Machine-learning estimates for possibly hypothetical materials (not simulated directly)

[ML-r2SCAN] MgZn₂IrO₆ (space group R3), at 300 K: lattice thermal conductivity without isotope scattering = 4.1 W/m-K
[ML-r2SCAN] Ba2InO3F (space group P4/nmm), at 300 K: lattice thermal conductivity without isotope scattering = 1.93 W/m-K
[ML-r2SCAN+rVV10] ZnInHfN3 (space group Cc), temperature: 300: direction-averaged phonon thermal conductivity of the isotopically pure crystal at 300 K from the Boltzmann transport equation with r2SCAN = 23.0 W/m-K
[ML-r2SCAN] Nd₃NiBS₇ (space group P6₃), at 300 K: lattice thermal conductivity without isotope scattering = 2.14 W/m-K
[ML-r2SCAN+rVV10] Sr₂InSe₄ (space group P1̄): direction-averaged phonon thermal conductivity of the isotopically pure crystal at 300 K from the Boltzmann transport equation with r2SCAN = 1.09 W/m-K
[ML-r2SCAN] ordered SiTe₁.₂₅Se₀.₇₅ (space group I4̄c2), at 300 K: lattice thermal conductivity without isotope scattering = 0.68 W/m-K
[ML-r2SCAN+U] LaCrSnBiS₄O₄ (space group P2₁/m), at 300 K: lattice thermal conductivity without isotope scattering = 1.58 W/m-K
[ML-r2SCAN] ScVIr₂Sb₂ (space group I4̄2d), temperature: 300: direction-averaged phonon thermal conductivity of the isotopically pure crystal at 300 K from the Boltzmann transport equation with r2SCAN = 10.4 W/m-K
[ML-r2SCAN] HfTcO₄ (space group P2/c), at 300 K: lattice thermal conductivity without isotope scattering = 7.3 W/m-K
[ML-r2SCAN+rVV10] Tl2Pb2HfTe5 (space group P41), temperature: 300: direction-averaged phonon thermal conductivity of the isotopically pure crystal at 300 K from the Boltzmann transport equation with r2SCAN = 0.47 W/m-K
[ML-r2SCAN] ZnIn₂TiN₄ (space group I4̄2m), temperature: 300: direction-averaged phonon thermal conductivity of the isotopically pure crystal at 300 K from the Boltzmann transport equation with r2SCAN = 39 W/m-K
[ML-r2SCAN] GaPO₄ (space group I4₁md), at 300 K: lattice thermal conductivity without isotope scattering = 11.6 W/m-K
[ML-r2SCAN+rVV10] Na₂SO₄ (space group P2₁/c): direction-averaged phonon thermal conductivity of the isotopically pure crystal at 300 K from the Boltzmann transport equation with r2SCAN = 1.32 W/m-K
[ML-r2SCAN+rVV10] BaMg₂Bi₂ (space group Fddd): direction-averaged phonon thermal conductivity of the isotopically pure crystal at 300 K from the Boltzmann transport equation with r2SCAN = 1.77 W/m-K
[ML-r2SCAN+rVV10] Pb3CdI8 (space group R-3m), at 300 K: lattice thermal conductivity without isotope scattering = 0.58 W/m-K
[ML-r2SCAN] RuSe₂ (space group Pa3̄), temperature: 300: direction-averaged phonon thermal conductivity of the isotopically pure crystal at 300 K from the Boltzmann transport equation with r2SCAN = 25.8 W/m-K